Estimates, from a fitted model

Columns: ML-estimated static dielectric constant; ML-estimated total thermal conductivity [W/m·K]; ML-estimated band gap [eV]; ML-estimated Young modulus [gigapascals]; ML-estimated maximum zone-centre phonon frequency [cm⁻¹]
Ba2SmNb0.98V0.02O6 = 44 2.05 3.71 171 790
PbTi0.53Sn0.47O3 = 791 2.36 3.23 131 700
Ba0.2Ca0.8ZrO3 = 38 3.10 5.43 225 780
CoFeNb4O12 = 28 2.34 1.73 188 850
ScNO3 = 9 3.60 3.91 77 1300
Rh2GeO4 (Fd-3m) = 11 7.3 1.86 178 750
Na1.08Ag0.92MoO4 = 7.9 1.21 3.37 47.8 870
TeC = 15 8.8 1.67 43.1 770